Machine-learning estimates, not calculations

1. cubic KBr(100) covered by rhombohedral RbLuS2(0001): surrogate r2SCAN+rVV10 separation work 0.13 J m⁻²
2. cubic CdTe(111)A covered by tetragonal CdAs2(100): surrogate r2SCAN+rVV10 separation work 0.76 J m⁻²
3. α-Pt2Si(101) covered by orthorhombic PdGe(011): surrogate r2SCAN+rVV10 separation work 2.11 J m⁻²
4. tetragonal Zr3Te(100) covered by tetragonal Ta2B(101): surrogate r2SCAN+rVV10 separation work 3.82 J m⁻²
5. orthorhombic Pt3Ge2(001) covered by trigonal IrGe4(10-10): surrogate r2SCAN+rVV10 separation work 2.05 J m⁻²
6. orthorhombic Ba2ZnAs2(110) covered by orthorhombic Ag3AsS4(010): surrogate r2SCAN+rVV10 separation work 1.03 J m⁻²
7. orthorhombic MgSiN2(100) covered by trigonal Ce2N2Se(01-11): surrogate r2SCAN+rVV10 separation work 1.44 J m⁻²
8. Im-3m Mo(111) on Pm-3m TbMg(100): surrogate r2SCAN+rVV10 separation work 3.31 J m⁻²
9. Fm-3m Co(100) on Cmcm TaB(010): surrogate r2SCAN+rVV10 separation work 5.06 J m⁻²
10. hexagonal Mg(0001) covered by monoclinic Ni3Sn4(001): surrogate r2SCAN+rVV10 separation work 1.62 J m⁻²
11. cubic LaMg(100) covered by cubic Laves phase PrPt2(100): surrogate r2SCAN+rVV10 separation work 3.03 J m⁻²
12. Pbam Ru5Si3(010) on P42/mnm ZnF2(110): surrogate r2SCAN+rVV10 (remark: this method failed a lab check: work of separation) separation work 1.05 J m⁻²
13. tetragonal SnO2(100) covered by antiperovskite Ti3AlN(110): surrogate r2SCAN+rVV10 (remark: this method failed a lab check: work of separation) separation work 4.74 J m⁻²
14. orthorhombic Fe3Al2Si4(001) covered by 1T'-MoTe2(001): surrogate r2SCAN+rVV10 separation work 1.49 J m⁻²
15. Sn(100)/PbO(001): surrogate r2SCAN+rVV10 (remark: this method failed a lab check: a work of adhesion's change between two substrates) ideal work of separation (W_sep) 0.39 J m⁻²
16. cubic Ge(100) covered by tetragonal AuI(001): surrogate r2SCAN+rVV10 separation work 0.32 J m⁻²
17. Cmcm Ca3VN3(001) on I-42d CuGaSe2(110): surrogate r2SCAN+rVV10 separation work 1.3 J m⁻²
18. orthorhombic Cr3C2(001) covered by cubic Fe(100): surrogate r2SCAN+rVV10 separation work 5.61 J m⁻²
19. W(110)/TiSi(001): surrogate r2SCAN+rVV10 (remark: this method has passed no lab check, and failed one on pairs that react) ideal work of separation (W_sep) 3.98 J m⁻²
20. rhombohedral InF3(01-12) covered by tetragonal Sn(101): surrogate r2SCAN+rVV10 (remark: this method failed a lab check: work of separation) separation work 0.77 J m⁻²
21. hexagonal Re(0001) covered by hexagonal Tm(0001): surrogate r2SCAN+rVV10 separation work 3.96 J m⁻²
22. fcc Ag(100) covered by orthorhombic CaTi2O4(001): surrogate r2SCAN+rVV10 separation work 1.62 J m⁻²
23. trigonal CaZn2As2(0001) covered by tetragonal AcOCl(001): surrogate r2SCAN+rVV10 separation work 0.28 J m⁻²
24. cubic SrPd2(110) covered by L21 Co2FeAl(100): surrogate r2SCAN+rVV10 separation work 2.71 J m⁻²
25. tetragonal Ca2ZnN2(001) covered by tetragonal RbAlF4(111): surrogate r2SCAN+rVV10 separation work 0.7 J m⁻²
26. hexagonal Ta5N6(0001) covered by C40 NbGe2(0001): surrogate r2SCAN+rVV10 separation work 2.96 J m⁻²
27. P4/nmm Bi2OS2(001) on Fm-3m CaO(100): surrogate r2SCAN+rVV10 separation work 0.42 J m⁻²
28. rhombohedral GeSb2Te4(0001) covered by α-Ga(001): surrogate r2SCAN+rVV10 (remark: this method failed a lab check: work of separation) separation work 0.61 J m⁻²
29. Li(110)/YF3(111): surrogate r2SCAN+rVV10 (remark: this method failed a lab check: a work of adhesion's change between two substrates) ideal work of separation (W_sep) 1.04 J m⁻²
30. cubic Rb2S(110) covered by α-Li3N(10-10): surrogate r2SCAN+rVV10 separation work 0.37 J m⁻²
31. tetragonal TiAl(001) covered by hexagonal Hf(10-10): surrogate r2SCAN+rVV10 separation work 3.97 J m⁻²
32. L12 VRh3(100) covered by β′-TaRu(101): surrogate r2SCAN+rVV10 separation work 5.16 J m⁻²